Estimates for ideal, clean interfaces

With ML-r2SCAN+rVV10, we obtain for Sr3SiO(001) covered by BeS(110) an interface separation energy of 0.7 J/m².
With ML-r2SCAN+rVV10, we obtain for P4/mmm TiAlN2(001) [rock salt (100)] on Cmcm ZrSi(010) an interface separation energy of 1.99 J/m².
With ML-r2SCAN+rVV10, we obtain for ZnCl2(010) covered by ZnTe(100) an interface separation energy of 0.75 J/m².
With ML-r2SCAN+rVV10, we obtain for P63/mmc Mg(0001) on Pnma SrCaSi(001) (remark: this method failed a lab check: work of separation) an interface separation energy of 0.98 J/m².
Calculations on P6/mmm La10Si8O3(10-10) on Cmcm Al2TiO5(010) with ML-r2SCAN+rVV10 (remark: this method failed a lab check: work of separation) yield an interface separation energy of 1.47 J/m².
Calculations on R-3m PdCoO2(01-15) on Fm-3m Co2MnAl(100) with ML-r2SCAN+rVV10 yield an interface separation energy of 3.95 J/m².
With ML-r2SCAN+rVV10, we obtain for the Ta(110)/TiSi-terminated Mn5Si3-type Ti5Si3(10−11) interface (remark: this method has passed no lab check, and failed one on pairs that react) a work of interfacial separation per unit area of 4 J/m².
With ML-r2SCAN+rVV10, we obtain for Ca(111) covered by LaSn3(111) an interface separation energy of 1.6 J/m².
With ML-r2SCAN+rVV10, we obtain for NiSb(10-10) covered by NiAl(111) an interface separation energy of 2.03 J/m².
Calculations on Ibam V6Si5(010) on Immm Li2PdO2(011) with ML-r2SCAN+rVV10 (remark: this method failed a lab check: work of separation) yield an interface separation energy of 1.41 J/m².
With ML-r2SCAN+rVV10, we obtain for Bi2GeO5(100) covered by AlInN2(010) [wurtzite (10-10)] an interface separation energy of 1.49 J/m².
With ML-r2SCAN+rVV10, we obtain for Nb2GaC(0001) covered by Hf(0001) an interface separation energy of 5.03 J/m².
Calculations on the Sc(0001)/CrB-type YSi(010) interface with ML-r2SCAN+rVV10 (remark: this method has passed no lab check, and failed one on pairs that react) yield a work of interfacial separation per unit area of 2.05 J/m².
With ML-r2SCAN+rVV10, we obtain for Na2HgO2(110) covered by AlP(110) an interface separation energy of 0.74 J/m².
Calculations on the AgMg(110)/Al-terminated aluminium diboride-type AlB2(0001) interface with ML-r2SCAN+rVV10 (remark: this method has passed no lab check, and failed one on pairs that react) yield a work of interfacial separation per unit area of 1.94 J/m².
With ML-r2SCAN+rVV10, we obtain for LaMg(110) covered by BaNbO3(110) an interface separation energy of 2.36 J/m².
With ML-r2SCAN+rVV10, we obtain for Pd7Se4(110) covered by HfB2(0001) an interface separation energy of 4.5 J/m².
With ML-r2SCAN+rVV10, we obtain for Pm-3m LuMg(111) on P63/mmc MoS2(0001) (remark: this method failed a lab check: work of separation) an interface separation energy of 1.63 J/m².
Calculations on Pnma PtSi(100) on P63/m Ba4Ta2O9(0001) with ML-r2SCAN+rVV10 (remark: this method failed a lab check: work of separation) yield an interface separation energy of 0.68 J/m².
Calculations on the La(111)/wolframite-type MgWO4(010) interface with ML-r2SCAN+rVV10 (remark: this method failed a lab check: a work of adhesion's change between two substrates) yield a work of interfacial separation per unit area of 1.25 J/m².
With ML-r2SCAN+rVV10, we obtain for Fdd2 Ba3P4(010) on P4/nmm BiOCl(001) an interface separation energy of 0.49 J/m².
With ML-r2SCAN+rVV10, we obtain for Fm-3m PmPo(100) on P-6m2 NbN(10-12) an interface separation energy of 2.29 J/m².
Calculations on Zr(10-10) covered by HfSiS(001) with ML-r2SCAN+rVV10 yield an interface separation energy of 2.28 J/m².
With ML-r2SCAN+rVV10, we obtain for Ag2BaSnSe4(001) covered by TaP(001) (remark: this method failed a lab check: work of separation) an interface separation energy of 2.71 J/m².
Calculations on Ge(100) covered by NbIr3(110) with ML-r2SCAN+rVV10 (remark: this method failed a lab check: work of separation) yield an interface separation energy of 3.63 J/m².
With ML-r2SCAN+rVV10, we obtain for ThSe2(100) covered by AuSn4(010) (remark: this method failed a lab check: work of separation) an interface separation energy of 0.47 J/m².
With ML-r2SCAN+rVV10, we obtain for P63/mmc Co(10-10) on Cmc21 Bi2GeO5(100) (remark: this method failed a lab check: work of separation) an interface separation energy of 1.86 J/m².
With ML-r2SCAN+rVV10, we obtain for CdO(100) covered by Hf2Ge(211) (remark: this method failed a lab check: work of separation) an interface separation energy of 2.57 J/m².
With ML-r2SCAN+rVV10, we obtain for BiAlO3(11-20) covered by ThN(100) (remark: this method failed a lab check: work of separation) an interface separation energy of 3.02 J/m².
With ML-r2SCAN+rVV10, we obtain for CaWO4(001) covered by fcc Co(100) (remark: this method failed a lab check: work of separation) an interface separation energy of 1.12 J/m².
With ML-r2SCAN+rVV10, we obtain for SrO2(001) covered by Mg2Sn(111) an interface separation energy of 1.29 J/m².
With ML-r2SCAN+rVV10, we obtain for SiC(100) [F-43m] covered by AgScO2(01-12) an interface separation energy of 2.65 J/m².